Task: estimate the ML-HSE06+D3 result for ZnGa2Te4 (I-4).
Answer: estimated band gap 1.74 eV

Q: What does ML-hybrid DFT (HSE06) give for Ag9PS6Br2 (#161)?
A: The estimated band gap is 1.94 eV.

Task: estimate the ML-hybrid DFT (HSE06) result for scandium indium molybdenum oxide (ScInMo2O8) (#164).
Answer: estimated band gap 3.91 eV

Task: estimate the ML-hybrid DFT (HSE06) result for tetragonal dizinc titanate.
Answer: estimated band gap 4.18 eV

Task: estimate the ML-hybrid DFT (HSE06) result for tantalum titanium oxide (TaTiO4) (#12).
Answer: estimated band gap 1.97 eV

Q: What does ML-hybrid DFT (HSE06) give for Ra2BaNiO4 (P4/nmm)?
A: The estimated band gap is 2.88 eV.

Q: What does ML-hybrid DFT (HSE06) give for barium zinc tin oxide (BaZn2Sn2O7) (#139)?
A: The estimated band gap is 2.73 eV.

Task: estimate the ML-hybrid DFT (HSE06) result for Sr8InP2N3O11 (#146).
Answer: estimated band gap 3.66 eV

Q: What does ML-hybrid DFT (HSE06) give for K2CuF6 (P21/c)?
A: The estimated band gap is 2.26 eV.

Q: What does ML-hybrid DFT (HSE06) give for sodium gallium oxide (Na3GaO3) (#14)?
A: The estimated band gap is 4.22 eV.

Q: What does ML-hybrid DFT (HSE06) give for K2SrGeTe4 (I-42m)?
A: The estimated band gap is 1.21 eV.

Q: What does ML-hybrid DFT (HSE06) give for MgZn2Se2S (Cmc21)?
A: The estimated band gap is 3.18 eV.

Task: estimate the ML-hybrid DFT (HSE06) result for nickel ruthenium gold sulfide (Ni2Ru3Au11S12) (#127).
Answer: estimated band gap 0.22 eV

Q: What does ML-hybrid DFT (HSE06) give for K3V2N3O12 (#44)?
A: The estimated band gap is 3.39 eV.

Q: What does ML-hybrid DFT (HSE06) give for calcium silver antimonide (CaAgSb) (#194)?
A: The estimated band gap is 0.22 eV.

Task: estimate the ML-hybrid DFT (HSE06) result for Ba2SnNP (P21/m).
Answer: estimated band gap 0.35 eV